Values estimated by a neural network for real and hypothetical materials

Sr3In2 [I4/mmm] | ML-r2SCAN+rVV10 | mean linear thermal expansion at 300 K 19 ppm/K
SnV$_{2}$I$_{6}$ [P-31m, #162] | ML-r2SCAN+rVV10, quasi-harmonic to first order | mean linear thermal expansion at 300 K by r2SCAN 20 10⁻⁶/K
Ba$_{4}$Si$_{10}$Ag$_{3}$Ge$_{10}$ [P-6m2, #187] | ML-r2SCAN, quasi-harmonic to first order | mean linear thermal expansion at 300 K by r2SCAN 14 10⁻⁶/K
Ca$_{3}$CdS$_{4}$ [P4/mmm, #123] | ML-r2SCAN+rVV10, quasi-harmonic to first order | mean linear thermal expansion at 300 K by r2SCAN 15 10⁻⁶/K
BaRh$_{2}$Sb$_{2}$ [C2/c, #15] | ML-r2SCAN+rVV10, quasi-harmonic to first order | mean linear thermal expansion at 300 K by r2SCAN 10 10⁻⁶/K
BaLaZr$_{2}$AsO$_{5}$ [P4/nmm, #129] | ML-r²SCAN | mean linear thermal expansion at 300 K 9 ppm/K
Zr$_{3}$Se$_{2}$ [I4/mmm, #139] | ML-r2SCAN+rVV10 | mean linear thermal expansion at 300 K 9 ppm/K
Ag2Y3AsTe4 [R-3m] | ML-r2SCAN+rVV10, quasi-harmonic to first order | mean linear thermal expansion at 300 K by r2SCAN 16 10⁻⁶/K
Ag$_{2}$HgSnSe$_{4}$ [P1, #1] | ML-r²SCAN | mean linear thermal expansion at 300 K 7 ppm/K
Ba6Mo3O14 [P3] | ML-r2SCAN, quasi-harmonic to first order | mean linear thermal expansion at 300 K by r2SCAN 11 10⁻⁶/K
Ca$_{2}$Cu$_{3}$Si [Cm, #8] | ML-r2SCAN, quasi-harmonic to first order | mean linear thermal expansion at 300 K by r2SCAN 17 10⁻⁶/K
AgNi$_{3}$ [I4/mmm, #139] | ML-r2SCAN, quasi-harmonic to first order | mean linear thermal expansion at 300 K by r2SCAN 14 10⁻⁶/K